monolayer α-In2Se3 (tetrahedral In down) on Pb(110) was studied in ML-r2SCAN+rVV10, where its energy per unit area to separate the interface into unrelaxed slabs equals 0.33 J/m².

Within ML-r²SCAN, glassy In<sub>5</sub>Si<sub>26</sub>Te<sub>69</sub> (remark: a learned potential made the glass) is found to have a static dielectric constant of 12.7.

Pm-3m CsPbBr3(110) on P63/mmc WSe2(0001), fit 2 was studied in ML-r2SCAN+rVV10 with HSE06 band edges, where its ΔE<sub>v</sub> (CsPbBr<sub>3</sub> relative to WSe<sub>2</sub>) equals -0.09 eV.

the Al(Rh) alloy at 750 K was studied in ML-r²SCAN, where its segregation free energy at grain boundaries (ΔF<sub>seg</sub>) equals -0.51 eV.

The point defect W<sub>Zn</sub> in ZnAl<sub>2</sub>Te<sub>4</sub> in #31 was studied in ML-HSE (remark: further charges may be stable), where its transition level ε(+1/0) measured from the VBM equals 0.73 eV.

amorphous Ge13Sn15Te72 was studied in ML-r2SCAN with HSE06's shift (remark: a learned potential made the glass; this method failed a lab check), where its estimated Tauc-plot optical bandgap equals 0.34 eV.

the junction between PbSnO<sub>3</sub> and PbTi<sub>0.5</sub>Sn<sub>0.5</sub>O<sub>3</sub>, pseudomorphic on SrHf<sub>0.75</sub>Ti<sub>0.25</sub>O<sub>3</sub>(001) was studied in an ML model of a dielectric-dependent hybrid+SOC (remark: this method failed a lab check), where its ΔE<sub>v</sub> (PbSnO<sub>3</sub> relative to PbSn<sub>0.5</sub>Ti<sub>0.5</sub>O<sub>3</sub>) equals -0.26 eV.

Within ML-r2SCAN with HSE06 band edges, the PtSn/In<sub>2</sub>AsP(001) interface (remark: this method failed a lab check) is found to have an n-type SBH of 0.03 eV.

Within ML-r2SCAN+rVV10 with HSE06 band edges, the point defect Ti<sub>Y</sub> in Li<sub>3</sub>Y<sub>3</sub>TiS<sub>8</sub> in #166 (under the most favorable growth conditions for the defect) (remark: further charges may be stable) is found to have a defect formation energy at mid-gap of -0.26 eV.

Within ML-r2SCAN+U and HSE06, Ir<sub>5</sub>V<sub>2</sub>F<sub>12</sub> in #12 is found to have a static dielectric constant of 6.52.

SbPSe4 in C2/m was studied in ML-HSE, where its estimated VBM–CBM gap equals 0.59 eV.

Ra<sub>5</sub>Ho<sub>2</sub>V<sub>4</sub>O<sub>18</sub> in #164 was studied in ML-HSE (remark: 4f levels left out), where its estimated VBM–CBM gap equals 4.92 eV.

Within ML-r2SCAN+rVV10, Bi<sub>2</sub>Te<sub>3</sub> monolayer supported on WSi<sub>2</sub>(110) is found to have an energy per unit area to separate the interface into unrelaxed slabs of 1.29 J/m².

Within ML-r²SCAN, MnCo<sub>2</sub>Ga<sub>5</sub> in #166 is found to have an estimated VBM–CBM gap of 0.00 eV.

Within ML-r2SCAN+rVV10 with HSE06 band edges, ZrO<sub>2</sub>(100) [P4<sub>2</sub>/nmc] deposited on AlInN<sub>2</sub>(100) [Pmc2<sub>1</sub>] [wurtzite (11-20)] is found to have a ΔE<sub>v</sub> (ZrO<sub>2</sub> relative to AlInN<sub>2</sub>) of -2.08 eV.

Ta<sub>5</sub>Mn<sub>12</sub>V<sub>5</sub>W<sub>2</sub> in #204 was studied in ML-r²SCAN, where its estimated VBM–CBM gap equals 0.00 eV.